Output of a DFT surrogate for known or invented materials (not calculations)

Calculations on the CaSnO₃/LaScO₃ heterojunction (substrate: Ba₀.₅Sr₀.₅TiO₃(001)) with an ML model of a dielectric-dependent hybrid+SOC (remark: this method failed a lab check) yield a hole barrier from the first layer into the second of -0.90 eV.

Calculations on dilute-limit Ge incorporation in metallic silver with ML-r²SCAN yield a heat of solution from its element of 0.46 eV.

With an ML model of the study of a defect (r²SCAN+rVV10, against HSE06's band edges), we obtain for the point defect Ti(Ag) in Ga₂InAg₃Se₆ (I4̄) (remark: further charges may be stable) a defect's formation energy in mid-gap, under the growth that favours it of 1.56 eV.

Calculations on the Zn₀.₁₈₇₅Mg₀.₈₁₂₅Se₀.₃₇₅Te₀.₆₂₅/In₀.₃₁₂₅Ga₀.₆₈₇₅As₀.₂₅Sb₀.₇₅ heterojunction (substrate: InAs₀.₉₃₇₅Sb₀.₀₆₂₅(001)) with ML-HSE06+SOC (remark: this method failed a lab check) yield a hole barrier from the first layer into the second of -1.38 eV.

With ML-r²SCAN, we obtain for Ti₃B₄ (Immm) (remark: without LO-TO splitting) a top optical phonon of 831 cm⁻¹.

Calculations on a Zn₆Mg₅(0001) slab (P3m1) with ML-r²SCAN yield a work function of 3.81 eV.

Calculations on Pt₃Ga₃Zn₁₂Ti₄N₂ (P4) with ML-r²SCAN yield a plasma frequency of 2.75 eV.

Calculations on AlLa₃Si₄O₁₃ (R3m) with ML-r²SCAN yield an estimated band gap of 3.86 eV.

With ML-r²SCAN, we obtain for amorphous 45GeO₂·35ZnO·20WO₃ (remark: a learned potential made the glass) a static dielectric constant of 9.4.

Calculations on MnSe (P63/mmc) with ML-r²SCAN yield a mean linear thermal expansion at 300 K of 16.0 ppm/K.

With ML-r²SCAN, we obtain for Y4Nb12GaCu4Ge9 (Cmmm) a plasma frequency of 2.38 eV.

With ML-r²SCAN, we obtain for CaCO3 (C2221) an estimated band gap of 5.66 eV.

Calculations on the Nb₂CS₂/1L BiOI contact with ML-r²SCAN+rVV10 yield a unrelaxed work of separation of 0.26 J/m².

With ML-r²SCAN+U, we obtain for CrCuF₈ (Cmcm) an energy of formation of -1.99 eV per atom.

With ML-r²SCAN, we obtain for VThO₄ (I4₁/amd) (remark: without LO-TO splitting) a top optical phonon of 816 cm⁻¹.

With ML-HSE, we obtain for TiB₂O₅ (I422) an estimated band gap of 4.39 eV.

Calculations on PtSn on top of InAlAs₂ (001) with ML-r²SCAN yield an interface energy of 0.79 J/m².

With ML-r²SCAN+rVV10, we obtain for ZrSr₃O₅ (I4/mcm) a bulk modulus of 83 GPa.

With ML-r²SCAN, we obtain for Au₉Ga₂ZnSr₆ (Cm) a plasma frequency of 3.25 eV.

With ML-r²SCAN+U, we obtain for the point defect V(Ba)× in Sc₃Ba₃O₈ (P1̄) (barium-rich environment) a defect formation energy of 7.96 eV.

With ML-HSE06+SOC, we obtain for the Al₀.₁₈₇₅Ga₀.₈₁₂₅As₀.₇₅Sb₀.₂₅/InₓGa₁₋ₓP (x = 0.875) heterojunction (substrate: GaAs(001)) (remark: this method failed a lab check) a hole barrier from the first layer into the second of 0.63 eV.

Calculations on Pt₂Ba (P6₃/mmc) with ML-r²SCAN yield a shear modulus of 39.6 GPa.

Calculations on Ir₇Zn₂Tl₃Sr₃Na₃ (R3m) with ML-r²SCAN yield an energy of formation of -0.13 eV per atom.

Calculations on WMnLuNaO₆ (P2₁) with ML-r²SCAN+U yield a bulk modulus of 132 GPa.

Calculations on gadolinium sulfofluoride (P2₁/m) (for T = 300 K) with ML-r²SCAN yield an isotopically pure lattice thermal conductivity of 4.4 W/(m K).

With an ML model of a dielectric-dependent hybrid+SOC, we obtain for the NaₓAg₁₋ₓSbO₃ (x = 0.5)/AgNbO₃ heterojunction (substrate: SrSnO₃(001)) (remark: this method failed a lab check) a hole barrier from the first layer into the second of -0.21 eV.

Calculations on a Nd₂Te₂RhAu₉(001) slab (P4/nmm) with ML-r²SCAN yield a surface energy of 0.40 J/m².

Calculations on Pb₁₆Nb₆Ti₂Sc₆Hf (R3m) with ML-r²SCAN yield a plasma frequency of 2.46 eV.

Calculations on Sr4CuO6 (R-3c) with ML-r²SCAN yield a mean linear thermal expansion at 300 K of 13.4 ppm/K.

Calculations on Fm-3m Au(111) on Pnnm InS(100), fit 3 with ML-r²SCAN+rVV10 with HSE06 band edges (remark: this method failed a lab check) yield an electron barrier of 0.17 eV.

With ML-DD-RSH-CAM, we obtain for the point defect V(P) in cadmium tin diphosphide (I4̄2d) (remark: further charges may be stable) a transition level above valence band (+1/0) of 0.62 eV.

Calculations on Au₂SrBa₄O₈ (I4/mmm) with ML-r²SCAN yield a mean electron mass of 0.64 electron masses.